Surrogate-model predictions

estimated HSE06 gives the Fe_Hf-Sr_Hf complex in monoclinic HfO2 (remark: shallow levels aren't counted) a ε(0/-1) − E_V of 1 eV.
ML-HSE06 gives B on Hf's site next to Ga on O's site in HfSiO4 (I41/amd) (remark: shallow levels aren't counted) a transition level above valence band (-3/-4) of 6.4 eV.
surrogate HSE06 predicts that the Al_Sn-K_i pair in litharge-type SnO (remark: shallow levels aren't counted) has a +1/0 ionization level above the VBM of 0.05 eV.
ML-HSE06 gives Mg substituting for Ge paired with Se on the O site in alpha-quartz GeO2 (P3121) (remark: shallow levels aren't counted) a transition level for 0/-1 relative to the VBM of 3.67 eV.
surrogate HSE06 gives the Nb-on-Ce substitution and Si at a site normally held by Ce side by side in ceria (CeO2) (Fm-3m) (remark: shallow levels aren't counted) a ε(+3/+2) referenced to the valence band edge of 0.47 eV.
ML-predicted HSE06 gives the nearest-neighbour configuration of substitutional Sc on the La site and a vacancy on the Al sublattice in rhombohedral perovskite LaAlO3 (remark: shallow levels aren't counted) a thermodynamic charge transition level (0/-1) from the valence band of 1.12 eV.
ML-predicted HSE06 predicts that substitutional Sn on the Si site with Ge on the Zr sublattice as its nearest neighbour in zircon, ZrSiO4 (remark: shallow levels aren't counted) has a +1/0 thermodynamic level (from VBM) of 0.39 eV.
surrogate HSE06 gives a nearest-neighbor pair of selenium in place of one oxygen atom and substitutional niobium on the scandium sublattice in bixbyite Sc2O3 (remark: shallow levels aren't counted) a thermodynamic 0/-1 level above the valence band of 5.25 eV.
ML-estimated HSE06 predicts that fluorine in place of one oxygen atom next to a cobalt atom at an interstitial site in anatase (TiO2) (remark: shallow levels aren't counted) has a transition level for +4/+3 relative to the VBM of 1.35 eV.
ML-HSE06 gives the P_B-Y_B complex in cubic BN (remark: shallow levels aren't counted) a ε(+2/0) − E_V of 4.22 eV.
ML-HSE06 gives La on Zr's site next to Lu on Zr's site in monoclinic ZrO2 (remark: shallow levels aren't counted) a +2/+1 level, VBM-referenced of 0.27 eV.
surrogate HSE06 gives Al on N's site next to B on Al's site in wurtzite AlN (P63mc) (remark: shallow levels aren't counted) a ε(+4/+2) − E_V of 1.9 eV.
ML-estimated HSE06 predicts that Ca substituting for Ga in the first coordination shell of substitutional Si on the As site in zinc-blende GaAs (remark: shallow levels aren't counted) has a transition level above valence band (-1/-2) of 0.63 eV.
ML-HSE06 predicts that Ag on the Si sublattice and Pt occupying one Si site on neighbouring sites in diamond cubic Si (Fd-3m) (remark: shallow levels aren't counted) has a thermodynamic charge transition level (+1/0) from the valence band of 0.3 eV.
surrogate HSE06 predicts that As on O's site next to interstitial F in alpha-quartz SiO2 (P3221) (remark: shallow levels aren't counted) has a +4/+3 ionization level above the VBM of 0.16 eV.
estimated HSE06 predicts that a Zn_Hf substitution beside a La_Hf substitution in HfZrO4 (Pc) (an ordered alloy) (remark: shallow levels aren't counted) has a +2/+1 ionization level above the VBM of 0.38 eV.
surrogate HSE06 gives a complex of an extra, interstitial Cl atom and a Na atom at an interstitial site in 2H-MoS2 (P63/mmc) (remark: shallow levels aren't counted) a +1/0 thermodynamic level (from VBM) of 0.75 eV.
ML-predicted HSE06 predicts that the Fe_i-H_i complex in 4H-SiC (remark: shallow levels aren't counted) has an energy of the +2/+1 transition above the valence band top of 0.84 eV.
estimated HSE06 predicts that a nearest-neighbor pair of Te in place of one Ge atom and Na at a Ge site in alpha-Ge (remark: shallow levels aren't counted) has a 0/-1 charge-state transition energy above the VBM of 0.3 eV.
ML-estimated HSE06 predicts that a complex of an extra, interstitial chlorine atom and a manganese atom at an interstitial site in wurtzite GaN (remark: shallow levels aren't counted) has a thermodynamic +2/+1 level above the valence band of 1.81 eV.
ML-predicted HSE06 gives the Ta_Ti-W_Sr complex in antiferrodistortive SrTiO3 (remark: shallow levels aren't counted) a (+5/+4) level measured from the valence band maximum of 1.82 eV.
ML-predicted HSE06 gives the K_Ga substitutional defect and W occupying one In site side by side in crystalline InGaZnO4, with Ga and Zn ordered in rows (remark: shallow levels aren't counted) a thermodynamic charge transition level (+1/0) from the valence band of 2.67 eV.
ML-predicted HSE06 predicts that a C_O substitution next to a Li_i interstitial in α-Al2O3 (R-3c) (remark: shallow levels aren't counted) has a +4/+3 charge-state transition energy above the VBM of 1.78 eV.
ML-estimated HSE06 gives substitutional Cd on the Mg site directly beside Al occupying one Mg site in periclase (MgO) (remark: shallow levels aren't counted) a thermodynamic charge transition level (+1/0) from the valence band of 5.94 eV.